Estimated by a model fitted to DFT

In (001) grown on NbIr3 (110)
functional: ML-r2SCAN+rVV10
work of separation W_sep: 3.7 J/m^2

Ir2P (100) grown on monoclinic Al2O3 (100)
functional: ML-r2SCAN+rVV10
remark: this method failed a lab check: work of separation
work of separation W_sep: 1.6 J/m^2

W2C (111) grown on LaZn5 (11-21)
functional: ML-r2SCAN+rVV10
work of separation W_sep: 3.4 J/m^2

Pm-3m TmTl(111) on Pmmn CuTe(001)
functional: ML-r2SCAN+rVV10
work of separation W_sep: 1.5 J/m^2